Surrogate-model predictions

a PdCoO₂(0001)/Ca₃PN(110) stack was studied in ML-estimated r2SCAN+rVV10 (remark: this method failed a lab check: work of separation), where its work of separation per unit area equals 3.01 J/m2.